AuCu2Y12S6 (Cmcm, No. 63) | ML-DFT (r2SCAN) | B_0 80 GPa
bilayer of Ti3IrS8 | ML-r2SCAN+rVV10 (remark: this method failed a lab check) | work of separation 0.352 J m-2
Hf3NiS6 (I41/amd, No. 141) | ML-DFT (r2SCAN) | Drude plasma frequency 1.00 eV
NaTaO3 (sodium tantalate) (P-1, No. 2), Na_Ta + Ta_Na antisite pair, charge: 0 | ML-DFT (r2SCAN) | defect formation energy E_form of a closely spaced antisite pair 2.93 eV